Within ML-r2SCAN and r2SCAN+rVV10, Na2BeGeS4 (I-4) is found to have a total (electronic + ionic) dielectric constant of 8.2.
the Co8NiRh(011) surface (Fmmm) was studied in ML-DFT (r2SCAN), where its E_vac − EF equals 4.53 eV.
Ta12Ni23Ir21Pd2Se6S8 (Fm-3m) was studied in ML-hybrid DFT (HSE06), where its estimated energy gap equals 0.00 eV.
Mg2Al3Ga30AsN36 (Pmm2) was studied in ML-hybrid DFT (HSE06), where its estimated energy gap equals 2.82 eV.
Within ML-r2SCAN+rVV10, NaSc3Al5TlCl26 (P-1) is found to have an estimated energy gap of 4.00 eV.
Ba3Nb3Bi4P3O12 (P-1) was studied in ML-r2SCANh, where its formation enthalpy equals -2.30 eV/atom.
Lu2W3O12 (lutetium tungstate) (Aem2) was studied in ML-DFT (r2SCAN), where its compression modulus equals 60 GPa.
the Cs2Li2As(11-26) surface (R-3m) was studied in ML-r2SCAN+rVV10, where its E_vac − EF equals 2.00 eV.
Within ML-r2SCAN on a learned potential's paths, Hf migration by the interstitial mechanism in Hf3Ru2 (R-3) (path: the easiest) is found to have a diffusion energy barrier of 0.84 eV.
Within ML-r2SCAN+rVV10, Sr2In2SnS7 (P21/m) is found to have a formation enthalpy of -1.28 eV/atom.
the La5Y(132) surface (Cmcm) was studied in ML-DFT-LDA, where its E_vac − EF equals 3.30 eV.
LiCl(100) (Fm-3m) on a LiZnN(110) (F-43m) substrate was studied in ML-r2SCAN+rVV10 with HSE06 band edges, where its valence band offset ΔEv (positive if lower in LiZnN) equals -3.18 eV.
Within ML-r2SCAN+U, the (111) surface of Ba2SiO4 (barium orthosilicate) (Fd-3m) (from the bulk band edges) is found to have an IP of 3.05 eV.
In2GaCrO6 (R3) was studied in ML-hybrid DFT (HSE06), where its estimated energy gap equals 3.30 eV.
SiZrBOxNy glass (Si:Zr:B = 89:6:5, O:N = 35:65) was studied in ML-r2SCAN+rVV10 (remark: a learned potential made the glass), where its formation energy per atom equals -1.66 eV/atom.
Within ML-DFT (r2SCAN), Ag3AsBi4 (P-43m) is found to have a resistivity ρ at 300 K of 49 μΩ·cm.
KRbTiTeO6 (Cc) was studied in ML-DFT (r2SCAN), where its isotope-pure κph at T = 300 K, averaged over directions (BTE, r2SCAN) equals 2.75 W/(m·K).
FrRa2Nb3O10 (P4/mmm) was studied in ML-DFT (r2SCAN), where its modulus of rigidity equals 46.1 GPa.
Within ML-hybrid DFT (HSE06), Ga6Te2H3O9 (R3) is found to have an estimated energy gap of 2.76 eV.
ScTeClO4 (Pmmn) (at T = 300 K) was studied in ML-r2SCAN+rVV10, where its lattice thermal conductivity κ_pure of isotopically pure material equals 3.13 W/(m·K).
the interface between RuB2 and ZnSe(001) was studied in ML-DFT (r2SCAN), where its specific interfacial energy equals 1.82 J m-2.
Na(110) bonded to wurtzite-type AlN(11−20) was studied in ML-r2SCAN+rVV10 with HSE06 band edges, where its Ec − EF at the interface equals 2.30 eV.
A dilute C impurity in Sn (tin) (I41/amd) was studied in ML-DFT (r2SCAN), where its solution energy relative to the elemental solute equals 3.44 eV.
amorphous Ti14Sb10Se76 was studied in ML-r2SCAN+D3 (remark: a learned potential made the glass), where its formation energy per atom equals -0.27 eV/atom.
Within ML-DFT (r2SCAN), ScZn2Sn (P4/mmm) is found to have a compression modulus of 82 GPa.
Within ML-DFT (r2SCAN), NaNpTe2O8 (C2) is found to have a compression modulus of 62 GPa.
Within ML-DFT (r2SCAN), the (010) surface of MgSeO3 (magnesium selenite) (Pbca) (from the bulk band edges) is found to have an IP of 7.06 eV.
Within ML-r2SCAN+rVV10 with HSE06 band edges, the Ag(100)–1L SnS2 interface (remark: this method failed a lab check) is found to have an Ec − EF at the interface of 0.15 eV.
Within ML-DFT (r2SCAN), a neutral vacant Ir site in IrTi3 (Pm-3m) (at the Ir-rich extreme) is found to have an E_f of 4.45 eV.
KSrSb (P-62m) was studied in ML-r2SCAN0, where its electronic contribution to the dielectric constant equals 6.29.
Within ML-DFT (r2SCAN), Mg5Ga2Pt7Rh4 (P3m1) is found to have a modulus of rigidity of 69 GPa.
H27C32N4Cl (Pnnm) was studied in ML-hybrid DFT (HSE06), where its estimated energy gap equals 3.05 eV.